Surrogate-model predictions

Compound, Functional, Interfacial work of separation [J m⁻²]
TiCoSb(110) with a ZnO2H2(001) overlayer, estimated r2SCAN+rVV10, 1.47